the NiSi₂ (110)/ZrS₃ (001) contact was studied in ML-r²SCAN+rVV10 with HSE06 band edges (remark: this method failed a lab check), where its E_c − E_F at the interface equals 0.19 eV. Within ML-r²SCAN+rVV10 with HSE06 band edges, the HfIr₃ (100)/Ba₂NF (101̄4) contact (remark: this method failed a lab check) is found to have an E_c − E_F at the interface of 0.39 eV. the TiAlN₂ (001) [rock salt (100)]/MgWO₄ (010) contact was studied in ML-r²SCAN+rVV10 with HSE06 band edges (remark: this method failed a lab check), where its E_c − E_F at the interface equals 0.30 eV. Within ML-r²SCAN+rVV10 with HSE06 band edges, the YPd₃ (100)/SrGa₄O₇ (110) contact (remark: this method failed a lab check) is found to have an E_c − E_F at the interface of 0.48 eV. Fm-3m ScAs(100) on Immm Sr2PdO3(001) was studied in ML-r²SCAN+rVV10 with HSE06 band edges (remark: this method failed a lab check), where its E_c − E_F at the interface equals 0.57 eV. Within ML-r²SCAN+rVV10 with HSE06 band edges, the LaMg (100)/In₂Ge₂O₇ (010) contact (remark: this method failed a lab check) is found to have an E_c − E_F at the interface of -0.23 eV. the Li (110)/AlF₃ (101̄4) contact was studied in ML-r²SCAN+rVV10 with HSE06 band edges (remark: this method failed a lab check), where its E_c − E_F at the interface equals 2.25 eV. the MnAl (001)/YAlO₃ (001) contact, fit 2 was studied in ML-r²SCAN+rVV10 with HSE06 band edges (remark: this method failed a lab check), where its E_c − E_F at the interface equals 2.79 eV. P63/mcm Nb5N6(10-10) on P-3m1 ZrS2(0001) was studied in ML-r²SCAN+rVV10 with HSE06 band edges (remark: this method failed a lab check), where its E_c − E_F at the interface equals 0.19 eV. the ScB₁₂ (100)/As₂O₅ (101) contact was studied in ML-r²SCAN+rVV10 with HSE06 band edges (remark: this method failed a lab check), where its E_c − E_F at the interface equals 0.21 eV. Within ML-r²SCAN+rVV10 with HSE06 band edges, Fm-3m Pt(100) on P42/mnm MgSb2O6(001) (remark: this method failed a lab check) is found to have an E_c − E_F at the interface of 1.12 eV. Within ML-r²SCAN+rVV10 with HSE06 band edges, the IrGe (011)/Ca₂Nb₂O₇ (110) contact (remark: this method failed a lab check) is found to have an E_c − E_F at the interface of 0.68 eV. Within ML-r²SCAN+rVV10 with HSE06 band edges, the CrO₂ (100)/La₂SiO₅ (010) contact (remark: this method failed a lab check) is found to have an E_c − E_F at the interface of 4.57 eV. Within ML-r²SCAN+rVV10 with HSE06 band edges, the Sb (0001)/Sr₄P₂O (001) contact (remark: this method failed a lab check) is found to have an E_c − E_F at the interface of 1.06 eV. the TmMg (110)/Gd₂O₃ (110) contact was studied in ML-r²SCAN+rVV10 with HSE06 band edges (remark: this method failed a lab check; 4f levels left out), where its E_c − E_F at the interface equals 0.79 eV. Within ML-r²SCAN+rVV10 with HSE06 band edges, the IrSi (010)/InSb (110) contact (remark: this method failed a lab check) is found to have an E_c − E_F at the interface of -0.21 eV.